# A fitted model's guesses for real and hypothetical materials

ML-r2SCAN+rVV10 run on orthorhombic CsScP2Se6 (#19), (001) surface plane, from the bulk band edges finished: ionization potential (IP) = 4.91 eV